A fitted model's guesses for possibly hypothetical materials:

Calculations on the (100) surface of orthorhombic Sc<sub>2</sub>FeYO<sub>6</sub> in Pnma with ML-r2SCAN yield a r2SCAN-calculated adsorption energy E<sub>ads</sub> for OOH of 3.37 eV. With ML-PBEsol, we obtain for rhombohedral Hf<sub>2</sub>GaO<sub>4</sub> in R3 a compression modulus of 86 GPa. With ML-PBEsol, we obtain for cubic IrBiAlSc<sub>3</sub>O<sub>4</sub> in Pm-3m an intrinsic resistivity at 300 K of 30.2 μΩ·cm. With ML-r2SCAN, we obtain for monoclinic GeOsSe in P2<sub>1</sub>/c a high-frequency dielectric constant ε<sub>∞</sub> (r2SCAN) of 17.9. With ML-r2SCAN, we obtain for orthorhombic Mg<sub>6</sub>AsPN<sub>2</sub> in Imm2 an ε<sub>s</sub> of 20.6. With ML-r2SCAN, we obtain for In in Rh at 800 K a GB segregation free energy of -0.52 eV. With ML-r2SCAN, we obtain for the (110) surface of tetragonal ordered Mg<sub>0.5</sub>Zn<sub>0.5</sub>Al in I4/mmm a surface energy of 0.82 J m-2. Calculations on HfNbO3N in No. 4 with ML-r2SCAN yield a m<sub>e</sub>* of 2.02 m_e. With ML-r2SCAN, we obtain for orthorhombic Zn<sub>2</sub>IrSb in Pnma a plasma frequency ω<sub>p</sub> of 2.94 eV. With ML-r2SCAN+rVV10, we obtain for tetragonal Tc<sub>2</sub>Nb<sub>3</sub> in I4/mmm a heat of formation of -0.37 eV/atom. With ML-r2SCAN with HSE06's shift, we obtain for amorphous Si37Mn29Al27W7 oxide (remark: a learned potential made the glass; this method failed a lab check) an estimated E<sub>g</sub> (Tauc) of 4.18 eV. With ML-r2SCAN, we obtain for the (001) surface of tetragonal HfZrSe in P4/nmm a work function of 3.81 eV. Calculations on YIn3Se6 in P-31c with ML-r2SCAN, quasi-harmonic to first order yield a r²SCAN orientation-averaged coefficient of linear thermal expansion at 300 K of 11.7 ×10⁻⁶ K⁻¹. Calculations on a-Fe<sub>0.58</sub>B<sub>0.25</sub>W<sub>0.1</sub>Zr<sub>0.07</sub> with ML-r2SCAN (remark: a learned potential made the glass) yield a material density of 8.75 g/cm3. Calculations on K5Sr2Ca3Cl6F9 in Pnma (at 300 K) with ML-r2SCAN yield an isotope-pure lattice thermal conductivity (LTC) of 0.92 W m-1 K-1. Calculations on the TaN(110)–single-layer TiS<sub>3</sub> interface with ML-r2SCAN+rVV10 yield an ideal work of separation (unrelaxed) of 4.88 J m-2.